Machine-learning estimates, not calculations

We ran estimated r2SCAN on La in interstitial configuration carrying total charge +3 in GaSb [F-43m] (zinc-blende) and found that its migration enthalpy is 1.35 eV.
When substitutional Ga on the O site directly beside a single N atom replacing O in wurtzite ZnO is calculated with ML-predicted HSE06, the reaction energy gain for Ga_O(+1) + N_O(-1) → Ga_O–N_O(0) is 1.36 eV.
When a vacant Si site immediately neighbouring Ni at an interstitial site in 3C-SiC [F-43m] is calculated with ML-HSE06, the binding energy of the complex formed via v_Si(0) + Ni_i(+1) → v_Si–Ni_i(+1) is 2.35 eV.
When a complex of substitutional As on the Zr sublattice and La in place of one Zr atom in monoclinic ZrO2 [P21/c] is calculated with ML-predicted HSE06 (remark: shallow levels aren't counted), the ε(0/-2) − E_V is 3.43 eV.
We ran ML-predicted HSE06 on the B_Si-C_N pair in β-Si3N4 and found that its binding energy of the pair in charge state 0 is 1.58 eV.
We ran surrogate HSE06 on the Sc_Hf-Ta_Hf pair in monoclinic HfO2 and found that its binding energy at E_F = the conduction band's bottom is -0.15 eV.
When Ba substituting for Al paired with Ge in place of one Al atom in wurtzite AlN is calculated with ML-predicted HSE06 (remark: shallow levels aren't counted), the thermodynamic charge transition level (+2/+1) from the valence band is 0.61 eV.
We ran ML-predicted HSE06 on one Sn atom in place of a host Si atom next to substitutional O on the Si site in diamond cubic Si [Fd-3m] and found that its association energy for O_Si(0) + Sn_Si(0) → O_Si–Sn_Si(0) is 0.79 eV.
We ran estimated r2SCAN on Fe on the Ga site paired with a Ga vacancy in the +2 charge state in GaN (wurtzite) and found that its energy barrier for diffusion (excluding formation) is 2.78 eV.
When In-site Nb complexed with an interstitial vanadium atom in CuAu-I ordered GaInAs2 [P-4m2] (compositionally ordered alloy) is calculated with ML-estimated HSE, the binding energy (Nb_In^{0} + vanadium_i^{+} ⇌ (Nb_In–vanadium_i)^{+}, > 0 is attractive) is 0.63 eV.
We ran ML-HSE06 on the Al interstitial and a single P atom replacing Al side by side in α-Al2O3 (remark: shallow levels aren't counted) and found that its transition level above valence band (+3/+1) is 4.49 eV.
When a C atom at an interstitial site beside Be at a Ga site in zinc-blende GaP is calculated with ML-predicted HSE06 (remark: shallow levels aren't counted), the thermodynamic +1/0 level above the valence band is 0.65 eV.